At the ML model of the study of adsorption in HSE06 (starting from r2SCAN's structures) level, the Th16ZrB7SbN7 (1 1 0) surface in Pmm2, orthorhombic shows a ΔE_O* (HSE06) of -2.94 eV.

At the ML-r2SCAN+rVV10 level, Bi (0001) deposited on orthorhombic perovskite-type SrSnO3 (001) (remark: this method failed a lab check) shows a work of separation of 0.50 J/m2.

According to ML-HSE, Mo incorporated on the Si sublattice (Mo_Si) in BaSiF6 in R-3m, rhombohedral (remark: further charges may be stable) has a (+1/0) level relative to the valence band maximum of 3.63 eV.

According to ML-r2SCAN+rVV10, amorphous Si14Se86 (remark: a learned potential made the glass) has an energy of formation of -0.11 eV atom⁻¹.

According to ML-r²SCAN, Sr2GaRuO6 in Cmme, orthorhombic has an εs of 30.4.

At the ML-r2SCAN+U, with HSE06's ε∞ level, MnTiF6·6H2O in R-3, rhombohedral shows an εs of 6.02.

At the ML model of the study of a defect (r2SCAN+rVV10, against HSE06's band edges) level, Sb incorporated on the S sublattice (Sb_S) in MoS2 in P6_3/mmc, hexagonal (remark: further charges may be stable) shows a defect formation energy for a midgap Fermi level, minimized over the allowed atomic chemical potentials of 1.00 eV.

According to ML-r2SCAN+rVV10, Pd/Rh site exchange in PdRh2 in P-3m1, trigonal (charge: 0) has a formation energy of a close antisite pair of 0.04 eV.

According to an ML model of the study of adsorption in HSE06+D4 (starting from r2SCAN's structures), the GaTl4Te8 (11-20) surface in R3m, rhombohedral has a H adsorption energy (HSE06+D4) of -0.09 eV.

According to ML-r2SCAN+rVV10, C4H5BrNb2O4 in P2_1/c, monoclinic has an electron effective mass m* of 7.7 m_e.

At the ML-r²SCAN level, Sn5Ag2 in C2/c, monoclinic shows a room-temperature resistivity of 33.1 μΩ·cm.

According to ML-r2SCAN+rVV10, amorphous Al49B46La5 oxynitride with 50% N (remark: a learned potential made the glass) has a modulus of elasticity of 137 GPa.